Estimated by a model fitted to DFT

## monoclinic NbSb$_{2}$(20-1)/tetragonal NbPd$_{3}$(112) interface
surrogate r²SCAN+rVV10 results
interfacial work of separation: 2.64 J m⁻²

## orthorhombic NiGe(001)/wurtz-stannite Cu$_{2}$HgSiSe$_{4}$(010) interface
surrogate r²SCAN+rVV10 results
remark: this method failed a lab check: work of separation
interfacial work of separation: 0.78 J m⁻²

## Fd-3m MgAl2O4(111) on Fm-3m CeO2(110)
surrogate r²SCAN+rVV10 results
interfacial work of separation: 2.96 J m⁻²

## cubic ZrRu(110)/orthorhombic Pt$_{2}$Ge$_{3}$(100) interface
surrogate r²SCAN+rVV10 results
interfacial work of separation: 3.51 J m⁻²